Note: every value here is a machine-learned estimate of the named method's result; none was calculated or measured. Some random noise has been added.

If you need the binding energy (positive if they attract) (between neutral defects) for a defect pair of a silicon substitutional and a silver substitutional (Si(Ge)–Ag(Ge)) in germanium (Ge), surrogate HSE06 gives 0.0 eV.
As for a Sb atom occupying a Si lattice site complexed with a W atom occupying a Ge lattice site in zinc blende SiGe (an ordered alloy), the association energy for neutral pair from neutral constituents (> 0 is attractive) with surrogate HSE06 comes out at 1.32 eV.
According to surrogate HSE06, the pairing energy for neutral pair from neutral constituents (energy released on pairing) for the O–Ti complex (O_i–Ti_i) in α-Ge equals about 1.20 eV.
For a boron–vacancy defect pair (B_Be–V_Be) in wurtzite BeO (P6_3mc), the surrogate HSE06 pair binding energy (neutral defects, energy cost of separating the pair) is about 6.4 eV.
Surrogate HSE06 | a W interstitial defect neighboring Ta replacing Ga (W_{i}–Ta_{Ga}) in GaN (gallium mononitride) | E_bind (positive means attraction) for neutral pair from neutral constituents | 0.72 eV
Note on carbon in an interstitial position paired with a substitutional nickel impurity at the copper site in cuprite (cuprous oxide): binding energy (positive if they attract) (between neutral defects) with surrogate HSE06 is 0.92 eV.
The surrogate r²SCAN+rVV10 value of the relaxed work of separation for Ti-terminated 312 MAX-structured Ti3AlC2(0001) coated with Ni(111), with 7.7e14 atoms/cm² of Cl at the boundary (remark: this method has passed no lab check, and failed one on pairs that react) is 1.2 J/m².
Q: What is the surrogate HSE06 E_bind for neutral pair from neutral constituents (positive means attraction) for C_i–C_O in tetragonal TiSrO3 (#140)? A: 3.9 eV.
The separation energy per unit area (after relaxation, impurity kept on the side that minimizes the energy) for a layer of Ag(111) on a substrate of ruthenium diboride-structured OsB2(210) with 3.8 atoms/nm² of P sandwiched between them (remark: this method has passed no lab check, and failed one on pairs that react), according to surrogate r²SCAN+rVV10, is about 1.0 J/m².
Turning to Al on Ge's site next to interstitial W in diamond-cubic Ge (Fd-3m), the surrogate HSE06 binding energy (positive if they attract) (between neutral defects) amounts to 1.5 eV.
Property: complex binding energy for neutral pair from neutral constituents (> 0 is attractive); system: Sn on Si's site next to interstitial Al in 3C-SiC (F-43m); surrogate HSE06 value: about 0.7 eV.
According to surrogate r²SCAN+rVV10, the relaxed separation energy per unit area for the Ga(010)-on-WSi-terminated W5Si3-structured W5Si3(110) interface carrying 9.0 B atoms per square nanometre (remark: this method has passed no lab check, and failed one on pairs that react) equals 2.18 J/m².
We report the surrogate r²SCAN work of separation after relaxation for V(110) on orthorhombic perovskite-structured LaInO3(100) with 7.4 N atoms per square nanometre between them (remark: not checked against measurements) as 1.7 J/m².
For reference, the surrogate HSE06 binding energy (positive if they attract) (between neutral defects) for Li_{Zn}-Be_{Zn} in IGZO (P2/m, long-range-ordered alloy) is 0.8 eV.
